Surrogate-model predictions

litharge-type SnO, Mg_Sn-Re_Sn pair | estimated HSE06 | stabilization energy of the pair in Mg_Sn(0) + Re_Sn(+1) → Mg_Sn–Re_Sn(+1): 1.17 eV